## cubic GaSbF₆(100) surface (Fm3̄m, cubic)
ML-r2SCAN results
predicted surface electronic gap: 3.9 eV

## orthorhombic MgSeO₄ (magnesium selenate) (Pnma, orthorhombic), (111)-oriented surface
ML-r2SCAN+U results
predicted surface electronic gap: 3.9 eV